According to ML-r²SCAN+rVV10, CrTi3S8 (space group P-6m2) has a bulk modulus of 41.6 GPa.

At the ML-r²SCAN level, Bi2Sm15Ba3O23F11 (space group Cmc21) shows a bulk modulus of 106 GPa.

At the ML-r²SCAN level, RhIr3MoFeMn4 (space group C2/m) shows a bulk modulus of 194 GPa.

At the ML-r²SCAN level, Rh5Al (space group P6/mmm) shows a bulk modulus of 244 GPa.

At the ML-r²SCAN level, Sb9Mo6OsW (space group Fd-3m) shows a bulk modulus of 139 GPa.

At the ML-r²SCAN+rVV10 level, V2PuKO8 (space group C2/m) shows a bulk modulus of 36.7 GPa.

At the ML-r²SCAN level, Ga3Gd28AsO48 (space group P-1) shows a bulk modulus of 139 GPa.

According to ML-r²SCAN, Li2Si13C13 (space group R3m) has a bulk modulus of 197 GPa.